Estimates, from a fitted model

ML-estimated energy of formation [eV/atom]
Li$_{5}$N$_{9}$ReZr$_{4}$: -1.28
Na$_{2}$O$_{5}$Ti$_{2}$: -2.89
Cu$_{13}$Pt: -0.04
LaY3S6: -2.40
SnW (P2/c): 0.15
FeI$_{3}$: -0.30
MoO$_{3}$Rb: -2.10
Pb$_{2}$Pt$_{2}$Ta$_{3}$Y$_{3}$: -0.61
Te$_{2}$Y: -1.34
Rb$_{3}$Si$_{13}$: -0.08
BaCl$_{4}$Ni: -1.93
NdB: -0.42
Ir$_{3}$O: -0.01
CsAlH$_{2}$CO$_{5}$: -2.05
LiH2BrO3: -0.81
IrO$_{2}$Rb: -1.13